Machine-learning estimates, not calculations

| compound | functional | remark | result |
|---|---|---|---|
| Rb2PtCl6(111)/Li2S(111) | estimated r2SCAN+rVV10 | - | work per unit area to separate the interface into two free surfaces 0.45 J/m^2 |
| cubic Rh<sub>2</sub>P (100)/cubic Cu<sub>3</sub>VSe<sub>4</sub> (100) interface | estimated r2SCAN+rVV10 | this method failed a lab check: work of separation | work per unit area to separate the interface into two free surfaces 2.06 J/m^2 |
| hexagonal RhTe (10-10)/tetragonal TiAl<sub>3</sub> (112) interface | estimated r2SCAN+rVV10 | - | work per unit area to separate the interface into two free surfaces 1.81 J/m^2 |
| orthorhombic TiB (101)/cubic LaB<sub>6</sub> (111) interface | estimated r2SCAN+rVV10 | - | work per unit area to separate the interface into two free surfaces 2.94 J/m^2 |
| W(110) on ZnF2(110) (rutile structure) | estimated r2SCAN+rVV10 | this method failed a lab check: a work of adhesion's change between two substrates | reversible work per unit area to separate the interface into two free surfaces 0.93 J/m^2 |
| Cmcm LaRh(001) on P63/mmc Zr(0001) | estimated r2SCAN+rVV10 | - | work per unit area to separate the interface into two free surfaces 2.87 J/m^2 |
| orthorhombic ScGe<sub>2</sub> (021)/cubic YMg (110) interface | estimated r2SCAN+rVV10 | - | work per unit area to separate the interface into two free surfaces 2.81 J/m^2 |
| hexagonal MoS<sub>2</sub> (0001)/tetragonal Ba<sub>2</sub>HfS<sub>4</sub> (110) interface | estimated r2SCAN+rVV10 | - | work per unit area to separate the interface into two free surfaces 0.22 J/m^2 |
| tetragonal MoSi<sub>2</sub> (001)/cubic LiGa (100) interface | estimated r2SCAN+rVV10 | - | work per unit area to separate the interface into two free surfaces 2.24 J/m^2 |
| cubic ScPt<sub>3</sub> (111)/cubic SiC<sub>2</sub>N<sub>4</sub> (111) interface | estimated r2SCAN+rVV10 | this method failed a lab check: work of separation | work per unit area to separate the interface into two free surfaces 1.55 J/m^2 |
| Fm-3m ThSe(100) on Pm-3m ScAl3(111) | estimated r2SCAN+rVV10 | - | work per unit area to separate the interface into two free surfaces 1.54 J/m^2 |
| cubic Nb<sub>3</sub>Al<sub>2</sub>C (110)/orthorhombic Cu<sub>2</sub>GeTe<sub>3</sub> (010) interface | estimated r2SCAN+rVV10 | - | work per unit area to separate the interface into two free surfaces 2.28 J/m^2 |
| Fm-3m BaF2(110) on P21/m ZrSe3(001) | estimated r2SCAN+rVV10 | - | work per unit area to separate the interface into two free surfaces 0.25 J/m^2 |
| orthorhombic CaSO<sub>4</sub> (100)/cubic HfPdSn (110) interface | estimated r2SCAN+rVV10 | - | work per unit area to separate the interface into two free surfaces 1.2 J/m^2 |
| BaSnF6(11-20)/Ca4P2O(001) | estimated r2SCAN+rVV10 | - | work per unit area to separate the interface into two free surfaces 0.51 J/m^2 |
| orthorhombic NdBO<sub>3</sub> (101)/SiO<sub>2</sub> (001) [I-42d] interface | estimated r2SCAN+rVV10 | - | work per unit area to separate the interface into two free surfaces 2.21 J/m^2 |